Predictions of a model fitted to DFT (not first-principles results)

ML-r2SCAN meta-GGA run on amorphous Zn72Sn12Ga9Al7 oxide (remark: a learned potential made the glass) finished: zero-frequency dielectric constant = 12.7
ML-DFT (PBEsol) run on AlInO (space group No. 14) finished: shear modulus of elasticity = 24.1 GPa
ML-r2SCAN meta-GGA run on PtZnSr3O6 (space group No. 167) finished: clamped-ion dielectric permittivity ε(∞) = 4.34
ML-r2SCAN meta-GGA run on LaTi/a-ZrO2 interface, with 7 interfacial O atoms per nm² (remark: a learned potential made the glass) finished: unrelaxed work of adhesion = 3.80 J/m2
ML-r2SCAN meta-GGA run on RbOCN (space group No. 57) finished: formation energy from the elements = -1.06 eV atom⁻¹
ML-HSE06 hybrid DFT run on C2H2O4Pb (space group P212121) finished: clamped-ion dielectric permittivity ε(∞) = 3.17
ML-r2SCAN+rVV10 run on glassy Si0.84Al0.16OxNy (N/(N+O) = 0.41) (remark: a learned potential made the glass) finished: density (d) = 2.74 g/cm3
ML-HSE06 hybrid DFT run on PoGe3Te4 (space group Pmn21), (010) surface, from the bulk band edges finished: IP = 4.53 eV